Output of a DFT surrogate for materials that may not exist.

Si on Ag's site in Ag2CdSiS4 [Pmn21] (in the growth that favours it most) was studied in ML-r2SCAN with HSE06 band edges (remark: further charges may be stable), where its formation energy for E_F in the middle of the band gap equals 2.6 eV.
V_Tl in CsLi2TlTiO4 [P-1, No. 2] was studied in ML-HSE06 (remark: further charges may be stable), where its (0/-1) CTL above the VBM equals 0.9 eV.
amorphous Zr35Zn26B21Hf18 oxide was studied in ML-r2SCAN+rVV10 (remark: a learned potential made the glass), where its tensile modulus equals 114 GPa.
Within ML-r²SCAN, Sr2LaPtO6 [P21/c, No. 14] (remark: without LO-TO splitting) is found to have a highest Γ-point phonon frequency of 687 1/cm.
Within ML-r²SCAN, the (114) VTi2 surface [I41/amd, No. 141] is found to have an electron work function of 4.3 eV.
Within an ML model of the study of adsorption in HSE06+D4 (starting from r2SCAN's structures), the (111) surface of GaNb3 [Pm-3m] is found to have an energy of adsorption of fluorine from D4-corrected HSE06 of -2.2 eV.
amorphous Ta2O5-WO3 (molar ratio 38.9:61.1) was studied in ML-r2SCAN+rVV10 (remark: a learned potential made the glass), where its mass density (ρ) equals 6.4 g/cm³.
amorphous Fe36Co49K15 was studied in ML-r²SCAN (remark: a learned potential made the glass), where its formation energy equals 0.2 eV/atom.
amorphous Si60Sr29Co11 oxide was studied in ML-r2SCAN+rVV10 (remark: a learned potential made the glass), where its tensile modulus equals 63 GPa.
amorphous La0.5Si0.44Ti0.06O1.21N0.36 was studied in ML-r²SCAN (remark: a learned potential made the glass), where its formation energy equals -2.9 eV/atom.
Within ML-HSE06 + spin-orbit coupling, CdSe/Al0.6875Ga0.3125P0.8125Sb0.1875 on InP(001) (remark: this method failed a lab check) is found to have a ΔE_v (CdSe relative to Al0.6875Ga0.3125P0.8125Sb0.1875) of -0.7 eV.
a Na4OI2(001)/GaAs(110) heterostructure was studied in ML-r2SCAN+rVV10 with HSE06 band edges, where its ΔE_v (Na4OI2 relative to GaAs) equals -0.3 eV.
K2RbInBr4 [P2/m, No. 10] was studied in ML-r2SCAN+rVV10, where its average electron effective mass equals 0.6 m₀.
NaBa3NbS6 [R-3c, No. 167] was studied in ML-HSE06, where its predicted energy gap equals 1.8 eV.
Within ML-r2SCAN+rVV10 with HSE06 band edges, the hexagonal C(0001)/BaHBr(001) interface (remark: this method failed a lab check) is found to have a Φ_Bn of 2.3 eV.
Within ML-r²SCAN, Ni6Ca2N [P4/mmm, No. 123] is found to have a predicted energy gap of 0.0 eV.
Within an ML model of the study of adsorption in HSE06 (starting from r2SCAN's structures), the (11-3) Ca2Mn2P2N surface [C2/m, No. 12] is found to have a HSE06 adsorption energy of H of -0.4 eV.
amorphous Hf0.52Sc0.24Si0.17Al0.07O0.67N0.78 was studied in ML-r2SCAN+rVV10 (remark: a learned potential made the glass), where its formation energy equals -2.5 eV/atom.
amorphous Te52S31Sb13As4 was studied in ML-r2SCAN+D3 (remark: a learned potential made the glass), where its formation energy equals 0.0 eV/atom.
Within ML-r²SCAN, amorphous Ta57Hf28B11Ni4 (remark: a learned potential made the glass) is found to have a mass density (ρ) of 14.7 g/cm³.
P63/mmc BN(0001) on R-3c Al2O3(01-12) was studied in ML-r2SCAN+rVV10 with HSE06 band edges, where its ΔE_v (BN relative to Al2O3) equals 1.2 eV.
Within ML-r2SCAN+rVV10, the (010) surface of PbBi2Si2Se8 [Cc] is found to have a VBM depth below vacuum of 5.7 eV.
Within ML-r²SCAN, the (201) Tm2Cu2Sb surface [P4/mbm, No. 127] is found to have a CO adsorption energy using the regularized-restored SCAN (r²SCAN) functional of -1.6 eV.
Within ML-r2SCAN+rVV10, AgCdInS3 [C222] is found to have a predicted energy gap of 0.8 eV.